Estimated by a model fitted to DFT

We ran ML-predicted r²SCAN on Mo migration by the interstitial mechanism in CaF2 (Fm-3m) (fluorite-type, charge +3) and found that its migration barrier is 2.65 eV.
When Cu on Zn's site next to Si on Zn's site in zinc-blende ZnSe (F-43m) is calculated with surrogate HSE06, the Eb (energy released on pairing) for neutral pair from neutral constituents is 1.98 eV.